# Values estimated by a neural network for materials that may not exist (not first-principles results)

We ran ML-r2SCAN on Ti4CuZnNa2 (P-6m2) and found that its minimum plasma energy ħω_p is 0.95 eV.
We ran ML-r2SCAN on Ti2Rh3Ba (P42/nnm) and found that its minimum plasma energy ħω_p is 2.91 eV.
We ran ML-r2SCAN on Ca3Ga3CuGe2Ir2Rh4 (R3m) and found that its minimum plasma energy ħω_p is 2.57 eV.
We ran ML-r2SCAN on Ru6NbS5 (Cmmm) and found that its minimum plasma energy ħω_p is 1.55 eV.
When Pt9Ni2Zr (P4/mmm) is calculated with ML-r2SCAN, the minimum plasma energy ħω_p is 3.26 eV.
We ran ML-r2SCAN on ZnPd6Si2 (C2/m) and found that its minimum plasma energy ħω_p is 4.66 eV.
When Sc2IrPtGa4 (Amm2) is calculated with ML-r2SCAN, the minimum plasma energy ħω_p is 3.83 eV.
We ran ML-r2SCAN on Pt2Rh3Fe3 (Pmmm) and found that its minimum plasma energy ħω_p is 4.15 eV.
We ran ML-r2SCAN on Ga7Rh3 (C2/m) and found that its minimum plasma energy ħω_p is 3.03 eV.
When Al9Pt3Sc2 (C2/c) is calculated with ML-r2SCAN, the minimum plasma energy ħω_p is 1.63 eV.
We ran ML-r2SCAN on Y6Ga2Al (Pnma) and found that its minimum plasma energy ħω_p is 1.08 eV.
When Ga4Au3RhLa2 (P-4m2) is calculated with ML-r2SCAN, the minimum plasma energy ħω_p is 2.32 eV.
We ran ML-r2SCAN on Au2Ni3Sc4 (C2/m) and found that its minimum plasma energy ħω_p is 2.95 eV.
We ran ML-r2SCAN on AgNiTi (Cmcm) and found that its minimum plasma energy ħω_p is 2.66 eV.
We ran ML-r2SCAN on Ca4GeGa (P4/mmm) and found that its minimum plasma energy ħω_p is 2.18 eV.
We ran ML-r²SCAN+rVV10 on MnZr2Se6 (C2/m) and found that its minimum plasma energy ħω_p is 0.82 eV.
We ran ML-r2SCAN on NiWTe6 (I4/mmm) and found that its minimum plasma energy ħω_p is 1.47 eV.
We ran ML-r2SCAN on Ca2Rh5Ga2Sn (P4/mbm) and found that its minimum plasma energy ħω_p is 2.68 eV.
We ran ML-r2SCAN on Zr2Mo3Ga4 (P21/c) and found that its minimum plasma energy ħω_p is 1.98 eV.
When Ga2Mn4Ca5BaO16 (Pm) is calculated with ML-r²SCAN+U, the minimum plasma energy ħω_p is 0.96 eV.
When Ni3ZnBaP4 (P63/mcm) is calculated with ML-r2SCAN, the minimum plasma energy ħω_p is 2.24 eV.
When Fe9Hf2Sc (R-3m) is calculated with ML-r2SCAN, the minimum plasma energy ħω_p is 2.86 eV.
When OsIrAg2Zn2Ca8 (P1) is calculated with ML-r2SCAN, the minimum plasma energy ħω_p is 2.03 eV.
We ran ML-r2SCAN on BaCoPdP (P4/nmm) and found that its minimum plasma energy ħω_p is 1.50 eV.